Predictions of a model fitted to DFT for possibly hypothetical materials (not simulated directly):

When the (101) surface of Cs2TiW2SO12 [C2/m] is calculated with ML-r2SCAN, the surface energy σ is 0.49 J m-2.
When the B31 RhSi (011) surface is calculated with ML-r2SCAN, the surface energy σ is 1.63 J m-2.